Surrogate-model predictions

formula  symmetry  case  method  remark  result
theta-Al2O3  C2/m  Ga on Al's site next to Ge on Al's site  ML-HSE  -  association energy (> 0 is attractive) for Ga_Al (q = 0) + Ge_Al (q = +1) → (Ga_Al-Ge_Al) (q = +1) -0.01 eV
BN  F-43m  Ag on B's site next to O on N's site  ML-estimated HSE  -  association energy (> 0 is attractive) for Ag_B (q = 0) + O_N (q = +1) → (Ag_B-O_N) (q = +1) 1.69 eV
α-CaF2  -  vacancy-Cl pair (V_Ca–Cl_i)  ML-predicted HSE  -  association energy (> 0 is attractive) for V_Ca (q = -1) + Cl_i (q = +1) → (V_Ca-Cl_i) (q = 0) 2.85 eV
CuAu-I ordered GaInAs2  P-4m2  P-Sr pair (P_Ga–Sr_In), ordered alloy phase  ML-HSE  -  association energy (> 0 is attractive) for P_Ga (q = +2) + Sr_In (q = -1) → (P_Ga-Sr_In) (q = +1) 0.71 eV
β-Ga2O3  C2/m  Al-Mo pair (Al_Ga–Mo_Ga)  ML-HSE  shallow levels aren't counted  (+3/+2) triple donor level below the conduction band 2.86 eV
hexagonal La2O3  -  Zr-Co pair (Zr_La–Co_i)  surrogate HSE  -  association energy (> 0 is attractive) for Zr_La (q = +1) + Co_i (q = +2) → (Zr_La-Co_i) (q = +3) 0.19 eV
MgO  Fm-3m  F-Hf pair (F_O–Hf_Mg)  ML-HSE  shallow levels aren't counted  (+1/0) donor level above the valence band 6.2 eV
wurtzite GaN  P63mc  La on Ga's site next to Zn on Ga's site  surrogate HSE  shallow levels aren't counted  (0/-1) acceptor level above the valence band 0.8 eV
bixbyite In2O3  Ia-3  C-Ta pair (C_O–Ta_In)  ML-HSE  -  association energy (> 0 is attractive) for C_O (q = +2) + Ta_In (q = +2) + 4 e⁻ → (C_O-Ta_In) (q = 0) 0.74 eV
alpha-quartz SiO2  P3221  vacancy of Si next to interstitial C  estimated HSE  -  association energy (> 0 is attractive) for V_Si (q = -4) + C_i (q = 0) → (V_Si-C_i) (q = -4) 2.36 eV
diamond-cubic Ge  Fd-3m  In-Zn pair (In_Ge–Zn_Ge)  surrogate HSE  shallow levels aren't counted  (-1/-2) double acceptor level above the valence band 0.33 eV
β-Si3N4  P63/m  C on N's site next to Sn on Si's site  ML-estimated HSE  -  association energy (> 0 is attractive) for neutral pair from neutral constituents 0.16 eV
bixbyite Y2O3  -  vacancy-assisted diffusion of substitutional S on O sites, q=0  ML-r²SCAN  -  migration barrier 2.4 eV
HfO2  Pca2_1  Mn-Se pair (Mn_Hf–Se_O)  estimated HSE  shallow levels aren't counted  (+1/0) donor level above the valence band 2.06 eV
sinoite (Si2N2O)  -  Si-Cl pair (Si_O–Cl_i)  ML-estimated HSE  -  association energy (> 0 is attractive) for neutral pair from neutral constituents 2.45 eV
wurtzite BeO  P6_3mc  Cl-Cr pair (Cl_O–Cr_i)  ML-predicted HSE  -  association energy (> 0 is attractive) for Fermi level in the middle of the gap -0.56 eV
anatase TiO2  I4_1/amd  Li-Ti pair (Li_Ti–Ti_O)  surrogate HSE  shallow levels aren't counted  (+1/-1) transition level above the valence band 3.47 eV
wurtzite AlN  -  Ca-Se pair (Ca_Al–Se_N)  ML-estimated HSE  -  association energy (> 0 is attractive) for Ca_Al (q = +1) + Se_N (q = +1) → (Ca_Al-Se_N) (q = +2) 1.07 eV
monoclinic ZrO2  P2_1/c  Ag-Ba pair (Ag_Zr–Ba_Zr)  ML-estimated HSE  shallow levels aren't counted  (0/-1) acceptor level above the valence band 0.86 eV
tetragonal GeO2  -  Mo-Ta pair (Mo_Ge–Ta_Ge)  estimated HSE  shallow levels aren't counted  (+3/+2) triple donor level below the conduction band 1.84 eV
ZrSiO4  I4_1/amd  Ca-Ge pair (Ca_Zr–Ge_Zr)  ML-predicted HSE  shallow levels aren't counted  (-2/-4) transition level above the valence band 5.26 eV
cubic diamond (C)  -  Li-Sn pair (Li_C–Sn_C)  ML-predicted HSE  -  association energy (> 0 is attractive) for Fermi level at the valence band maximum 5.94 eV
zinc-blende SiGe  -  Sn-Cr pair (Sn_Ge–Cr_i), ordered alloy phase  surrogate HSE  -  association energy (> 0 is attractive) for Sn_Ge (q = 0) + Cr_i (q = +1) → (Sn_Ge-Cr_i) (q = +1) 0.12 eV
zinc-blende BAs  -  vacancy-assisted diffusion of substitutional Sr on B sites, q=-4  surrogate r²SCAN  -  migration barrier 3.8 eV
tetragonal SrTiO3  I4/mcm  interstitial C next to interstitial H  estimated HSE  -  association energy (> 0 is attractive) for C_i (q = +4) + H_i (q = +1) → (C_i-H_i) (q = +5) 0.15 eV
3C-SiC  -  vacancy-assisted diffusion of substitutional Mg on Si sites, q=+2  ML-estimated HSE  -  migration barrier 5.64 eV
bulk 2H-MoS2  -  Ni_i migration, q=+2  ML-estimated HSE  -  migration barrier 1.09 eV
zircon-type HfSiO4  -  Ni-P pair (Ni_Hf–P_Si)  surrogate HSE  -  association energy (> 0 is attractive) for Fermi level at the conduction band minimum -1.89 eV
zinc-blende GaAs  F-43m  Li on Ga's site next to interstitial F  surrogate HSE  -  association energy (> 0 is attractive) for Li_Ga (q = -1) + F_i (q = -1) → (Li_Ga-F_i) (q = -2) 0.45 eV
diamond cubic Si  Fd-3m  As on Si's site next to interstitial Mn  surrogate HSE  -  association energy (> 0 is attractive) for As_Si (q = +1) + Mn_i (q = +1) → (As_Si-Mn_i) (q = +2) -0.3 eV
wurtzite ZnO  P63mc  As on O's site next to interstitial Co  ML-estimated HSE  shallow levels aren't counted  (+2/+1) double donor level above the valence band 1.32 eV
zinc-blende ZnTe  -  Pt_i migration, q=+1  ML-predicted r²SCAN  -  migration barrier 0.41 eV